## barium yttrium copper selenide (BaYCuSe$_{3}$) (space group Cmcm, #63), substitutional Er impurity at the Y site, at the chemical potential limit most favorable to the defect
ML-r2SCAN+rVV10 with HSE06 band edges results
remark: further charges may be stable
defect formation enthalpy with the Fermi energy at midgap: 0.00 eV

## a-Se$_{0.65}$In$_{0.35}$
ML-r2SCAN+rVV10 results
remark: a learned potential made the glass
ΔE$_{f}$: -0.52 eV atom⁻¹

## antifluorite sodium telluride (110) grown on trigonal tin diselenide (0001)
ML-r2SCAN+rVV10 with HSE06 band edges results
barrier height for holes going from Na$_{2}$Te to SnSe$_{2}$: 0.65 eV

## copper arsenide (Cu$_{5}$As$_{2}$) (space group C2/m, #12)
ML-r²SCAN results
estimated E$_{gap}$: 0.00 eV

## B$_{5}$H$_{10}$SbSr$_{2}$ (space group P312, #149)
ML-r2SCAN+rVV10 results
estimated E$_{gap}$: 2.65 eV

## palladium diantimonide/gallium antimonide (001)
ML-r2SCAN with HSE06 band edges results
remark: this method failed a lab check
n-type Schottky barrier: 0.51 eV

## MoSiAs (space group Cm)
ML-r²SCAN results
enthalpy of formation: -0.32 eV atom⁻¹

## ordered Hg$_{0.5}$Zn$_{0.5}$Se (space group Pna2$_{1}$, #33), substitutional Pr impurity at the Hg site
ML-r2SCAN+rVV10 with HSE06 band edges results
remark: further charges may be stable; 4f levels left out
(0/+1) thermodynamic transition level above the valence band edge: 1.05 eV

## As$_{4}$O$_{16}$Tl$_{3}$Y (space group C2/m, #12)
ML-HSE06 results
estimated E$_{gap}$: 2.78 eV

## P41212 TeO2(101) on F-43m CdS(100)
ML-r2SCAN+rVV10 results
remark: this method failed a lab check
separation work: 0.65 J/m^2

## amorphous aluminum silicon boron oxynitride (Al$_{0.55}$Si$_{0.32}$B$_{0.13}$O$_{1.27}$N$_{0.26}$)
ML-r²SCAN results
remark: a learned potential made the glass
zero-frequency dielectric constant: 6.89

## a-S$_{0.43}$Se$_{0.29}$Sn$_{0.18}$In$_{0.1}$
ML-r2SCAN+rVV10 results
remark: a learned potential made the glass
ΔE$_{f}$: -0.29 eV atom⁻¹